Read every value below as a machine-learned estimate of what the stated method would give, not as a calculation or measurement. Some random noise has been added.

For the best-site segregation energy (interface minus semiconductor interior) for one Cu atom in an interstitial position sitting between the Zr3Si2 film and the Ge(110) surface (remark: an idealized interface), the ML-estimated r2SCAN value is -1.9 eV.
Using ML-estimated r2SCAN, we find that the interfacial segregation energy (energy at the preferred interface site, taking the semiconductor interior as zero) for Al on a host lattice site at the interface that Ge(110) forms with RhTe2 (remark: an idealized interface) is -0.6 eV.
As for interstitial Co at the interface between Ga and SiGe(110) (remark: an idealized interface), the interfacial segregation energy with ML-estimated r2SCAN comes out at about -3.0 eV.
System: the amorphous Zr0.7La0.3O1.85/Si(001) interface with Na at an interstitial site (remark: an idealized interface; a learned potential made the glass); functional: ML-estimated r2SCAN; interface segregation energy (lowest-energy interface site minus semiconductor bulk site): about -2.9 eV.
ML-estimated r2SCAN predicts the segregation energy (best interface site versus semiconductor bulk, negative values favour pile-up) for interstitial Au located at the Ge(111)/ZrGe boundary (remark: an idealized interface) to be -1.6 eV.
